Machine-learning estimates, not calculations

Q: What does estimated HSE06 give for substitutional Sn on the Hf site as a nearest neighbour of O occupying one Hf site in monoclinic HfO2 (P21/c) (remark: shallow levels aren't counted)?
A: The ε(-3/-4) − E_V is 4.36 eV.